Predictions of a model fitted to DFT for known or invented materials.

crystal & space group & case & theory & remark & trap depth E$_c$ − E$_t$ (0/-1) [eV] \\
\hline
ZnGeP$_2$ (ZGP) & I$\bar{4}$2d & aluminum substituting for germanium & ML-HSE & further charges may be stable & 1.86 \\
BaP3 & C2/m & Si on P's site & ML-r2SCAN+rVV10 with HSE06 band edges & further charges may be stable & 0.66 \\
Sb$_2$Te$_3$ (antimony(III) telluride) & R$\bar{3}$m & nitrogen substituting for tellurium & ML-r2SCAN+rVV10 with HSE06 band edges & further charges may be stable & 0.43 \\
Zn2TeSe & Cm & N on Se's site & ML-HSE & further charges may be stable & 2.05 \\
CdGeAs2 & I-42d & Li on Cd's site & ML-r2SCAN+rVV10 with HSE06 band edges & further charges may be stable & 0.52 \\
Sr4Hf2O7F2 & P21/c & Sc on Sr's site & ML-r2SCAN with HSE06 band edges & further charges may be stable & 0.32 \\
ordered MgSiAs$_{0.5}$P$_{1.5}$ & C2 & oxygen substituting for phosphorus & ML-r2SCAN with HSE06 band edges & further charges may be stable & 0.53 \\
Hg1 Mn1 Te2 & R3m & chromium substituting for manganese & ML-r2SCAN+rVV10 with HSE06 band edges & further charges may be stable & 0.32 \\
ordered CdTe$_{0.25}$Se$_{0.75}$ & R3m & antimony substituting for tellurium & ML-HSE & further charges may be stable & 0.44 \\
Ag2 Cd1 Ge1 S1 Se3 & Cm & phosphorus substituting for sulfur & ML-r2SCAN+rVV10 with HSE06 band edges & further charges may be stable & 0.43 \\
GaO & R3m & F on O's site & ML-r2SCAN+rVV10 with HSE06 band edges & further charges may be stable & 0.44 \\
Li2 Mg3 P4 Sn1 & P$\bar{3}$m1 & aluminum substituting for lithium & ML-r2SCAN+rVV10 with HSE06 band edges & further charges may be stable & 0.01 \\
ordered AgGaTe$_{1.5}$S$_{0.5}$ & C2 & silver-site vacancy & ML-r2SCAN with HSE06 band edges & further charges may be stable & 1.42 \\
Be1 Mg1 P4 Sn2 & I$\bar{4}$ & phosphorus-site vacancy & ML-DD-RSH-CAM & further charges may be stable & 0.94 \\
Cd3 S2 Se1 & Fdd2 & cadmium-site vacancy & ML-HSE & further charges may be stable & 0.94 \\
Ac2 O7 Si2 & C2/m & zirconium substituting for actinium & ML-HSE & further charges may be stable & 0.01 \\
O8 Sr1 Te3 & C2/c & nitrogen substituting for oxygen & ML-HSE & further charges may be stable & 2.44 \\
inverse perovskite Ba$_3$GeO & Pnma & nitrogen substituting for oxygen & ML-r2SCAN+rVV10 with HSE06 band edges & further charges may be stable & 0.52 \\
K4Li2Al6Te3Se9 & C2/c & Te vacancy & ML-HSE & further charges may be stable & 0.51 \\
Al1 Si1 Te3 & Imm2 & nitrogen substituting for tellurium & ML-HSE & further charges may be stable & 1.46 \\
As1 Ba1 F1 Mg1 & P4/nmm & magnesium-site vacancy & ML-r2SCAN with HSE06 band edges & further charges may be stable & 1.82 \\
Ge4 Se9 & Pca2$_1$ & fluorine substituting for selenium & ML-r2SCAN+rVV10 with HSE06 band edges & further charges may be stable & 1.19 \\
As1 Mg1 P1 Si1 & Cc & nickel substituting for magnesium & ML-r2SCAN with HSE06 band edges & further charges may be stable & 0.65 \\
Ag2GaAlSe4 & P-3 & Se vacancy & ML-DD-RSH-CAM & further charges may be stable & 0.42 \\